Estimates, from a fitted model

Columns: ML-estimated ΔH_f [eV/at.]; ML-estimated bulk modulus [GPa]
As₇Li₃Re₃Sb is -0.30, 90
Al₂Fe is -0.30, 130
Cl₆Li₂Ru is -1.33, 19
F₄GeK₂ is -2.70, 23
Ga₃Yb is -0.47, 70
Ce₀.₉₇Gd₀.₀₃Sn₃ is -0.61, 58
In₄Se₁₅Tl₆ is -0.39, 24
Ti₀.₈Nb₀.₂ is -0.02, 110